Ba₂SrAl₂Si₄O₁₄ [I-42m, tetragonal] sample notes — ML-estimated lattice constant a should be 0.88 nm.

Nb₂₀.₄Ru₅.₇Ge₃.₃Si₀.₆ [P4₂/mnm, tetragonal] sample notes — ML-estimated lattice constant a should be 0.67 nm.

P2Mn3S8 [P-3m1] sample notes — ML-estimated lattice constant a should be 0.71 nm.